Formula & Space group & Method & Largest intraband plasma frequency [eV] \\
\hline
tetragonal YSrGa₆ & #123 & ML-r²SCAN & 6.5 \\
hexagonal CoPd₅ & #189 & ML-r²SCAN & 5.5 \\
monoclinic MgNiMoPd₄Pt₇ & #10 & ML-r²SCAN & 4.8 \\
monoclinic ZrTaO₄ & #14 & ML-r²SCAN & 3.4 \\
trigonal WTiAl & #156 & ML-r²SCAN & 3.8 \\
hexagonal Ti₅PtSb₃ & #193 & ML-r²SCAN & 3.0 \\
orthorhombic InGa₆Sb & #38 & ML-r²SCAN & 8.3 \\
monoclinic ZrTiGe & #15 & ML-r²SCAN & 3.1 \\
orthorhombic Be₃Te & #59 & ML-r²SCAN & 5.0 \\
triclinic Y₅Ti₂V₅Mo₂ & #1 & ML-r²SCAN & 2.0 \\
orthorhombic Ca₃Zn₆RhWAu₁₀ & #38 & ML-r²SCAN & 4.1 \\
monoclinic Cu₃Cr & #11 & ML-r²SCAN & 4.4 \\